Values estimated by a neural network for known or invented materials (not calculations).

ML-r2SCAN+rVV10 run on triclinic C9H10BrIO in P-1 finished: hole effective mass mh* = 5.9 m_e